Formula; Symmetry; Case; Method; Surface energy γ [J/m2]
rhombohedral Er4Ba3O9; R32; (01-12) slab; ML-r²SCAN; 0.96
triclinic In2MgSiP3N9; P1; (100) slab; ML-GGA-PBEsol; 1.49